ML-DFT (r2SCAN) predicts that Co5ZnGa4 intermetallic (P4/mmm) has a figure of merit ρλ along the optimal transport axis of 16 ×10⁻¹⁶ Ω m². ML-DFT (r2SCAN) gives Sc2Al2Si2Ir (I4/mmm) a figure of merit ρλ along the optimal transport axis of 18 ×10⁻¹⁶ Ω m². ML-DFT (r2SCAN) gives chromium rhodium germanide (Cr2Rh5Ge) (Cmmm) a figure of merit ρλ along the optimal transport axis of 10 ×10⁻¹⁶ Ω m². ML-r2SCAN+rVV10 gives La12Co5Rh intermetallic (C2/m) a figure of merit ρλ along the optimal transport axis of 19 ×10⁻¹⁶ Ω m².